| formula | space group | system | method | remark | result |
|---|---|---|---|---|---|
| Tb3CuGeSe7 | P63, #173 | at 300 K | ML-r²SCAN+rVV10 | - | lattice contribution to thermal conductivity in the isotopically pure limit 1.28 W/mK |
| ZrCr2 on AlGaAs2(001) | - | - | ML-r²SCAN | - | interface energy 0.01 J/m2 |
| MoO3(100) (Pnma) deposited on RbAu(110) (Pm-3m) | - | - | ML-r²SCAN+rVV10 with HSE06 band edges | - | valence band step from RbAu to MoO3 -3.31 eV |
| K6Bi2O | R-3, #148 | - | ML-r²SCAN | - | r2SCAN high-frequency relative permittivity 6.28 |
| crystalline Tc3Pt on amorphous ZrO2 | - | - | ML-r²SCAN | a learned potential made the glass; this method failed a lab check | effective workfunction Φ_eff 4.44 eV |
| ScTa3N6 | F-43m, #216 | - | ML-HSE06 | - | predicted energy band gap 1.65 eV |
| Ti8GeSi7 | P-1 | Si migration by the vacancy mechanism, path: the easiest | ML-r²SCAN on a learned potential's paths | - | migration energy 0.96 eV |
| Mg2MnIn5 | Cmcm, #63 | - | ML-r²SCAN | - | modulus of rigidity 16.3 GPa |
| Lu15Rh16Ir17 | R-3m, #166 | - | ML-r²SCAN | - | predicted energy band gap 0.00 eV |
| NaRh6B4(10-10) | P6/mmm, #191 | - | ML-r²SCAN | - | WF 4.02 eV |
| Y8Th2Sn3N7 | Pca21, #29 | - | ML-r²SCAN | - | predicted energy band gap 0.00 eV |
| MnPtAu | Imm2, #44 | pair of Mn_Au and Au_Mn antisite defects, charge: 0 | ML-r²SCAN | - | defect formation energy E_form of a closely spaced antisite pair 0.34 eV |
| Sr2CuZn6Al | P4/mmm | - | ML-r²SCAN | - | E_f -0.14 eV per atom |
| HfO2–SiO2–Al2O3 glass (56.5 mol% HfO2, 30.5 mol% SiO2, 13 mol% Al2O3) | - | - | ML-r²SCAN with HSE06's shift | a learned potential made the glass; this method failed a lab check | predicted Tauc band gap 5.84 eV |
| Ca2TiS4 | Pbam, #55 | - | ML-r²SCAN | - | low-frequency dielectric constant 92 |
| Co3Ca on an a-ZrO2 substrate | - | - | ML-r²SCAN | a learned potential made the glass | unrelaxed W_sep 2.62 J/m2 |